These calculated values have been blurred a little, so none is exact.

The table lists the approximate HSE06 + spin-orbit coupling barrier height for holes going from the first layer to the second layer for the InAlAs (In content 25%)/InGaAs (In content 68.75%) heterojunction, (001) orientation, at the in-plane lattice constant of InP as about -0.48 eV.
For the barrier height for holes going from the first layer to the second layer of the SiGe (Ge content 50%)/SiSn (Sn content 12.5%) heterojunction, (001) orientation, at the in-plane lattice constant of Si0.5Ge0.5, approximate HSE06 + spin-orbit coupling yields 0.3 eV.
In approximate HSE06 + spin-orbit coupling, the barrier height for holes going from the first layer to the second layer associated with the InAlP (In content 50%)/AlAs heterojunction, (001) orientation, at the in-plane lattice constant of GaAs is -0.07 eV.
Based on approximate HSE06 + spin-orbit coupling, the barrier height for holes going from the first layer to the second layer for the GaAsSb (Sb content 93.75%)/AlGaSb (Al content 12.5%) heterojunction, (110) orientation, at the in-plane lattice constant of GaSb is estimated at about 0.19 eV.
Note on the InP/In0.9375Al0.0625As0.25P0.75 heterojunction, (110) orientation, at the in-plane lattice constant of InP: barrier height for holes going from the first layer to the second layer with approximate HSE06 + spin-orbit coupling is about -0.1 eV.
